These calculated values have been blurred a little, so none is exact.

The approximate HSE06 hybrid DFT number for the (-/0) thermodynamic transition level below the conduction band edge of a Ge dopant on an Y site neighboring a Zr dopant on an Y site in C-type yttrium(III) oxide is 0.9 eV.
System: substitutional As neighboring substitutional N in germanium (Ge); functional: approximate HSE06 hybrid DFT; Eb (positive if bound) for neutral defects: about 1.47 eV.
With approximate r2SCAN meta-GGA, the metastable (0/+) thermodynamic transition level above the valence band edge for a vacancy on the O sublattice neighboring a vacancy on the O sublattice in zinc(II) oxide (ZnO) is 0.63 eV.
For a Σ5(310) grain boundary in W with S in hole 1, in a 2-fold cell, the segregation energy normalised per defect expected from approximate r²SCAN (VASP, on a learned potential's structure, coarse mesh) is about -3.4 eV.
The approximate HSE06 hybrid DFT prediction for the interfacial segregation energy (Si bulk reference) of Mg in place of Ge or Si at the interface of Si0.5Ge0.5 on Si(001) (1.69×10¹⁴ per cm²) (remark: the alloy is an ordered stand-in) is -0.54 eV.
If you need the highest saddle-point energy for solute jumps for V_{O}-mediated F_{O} diffusion in germanium oxide (GeO2) (P3121, No. 152, α-quartz, q=+1), approximate r2SCAN meta-GGA gives about 2.05 eV.
For the (4-/3-) thermodynamic transition level above the valence band edge for a vacancy on the Be sublattice neighboring a vacancy on the Be sublattice in wurtzite beryllia (P63mc, No. 186) (remark: v_Be–v_Be(-3) may not be converged; v_Be–v_Be(-4) may not be converged; v_Be–v_Be can rearrange into a lower defect), the approximate HSE06 hybrid DFT value is 4.86 eV.
Within the approximate HSE06 hybrid DFT approximation, the highest saddle-point energy for solute jumps for the zinc–vacancy pair moving on the boron sublattice in BN (F-43m, zinc-blende, 4- charge state) (remark: The guest and the vacancy have formal charges of one sign, so they may repel, and be kept together only by the definition) takes the value 1.42 eV.
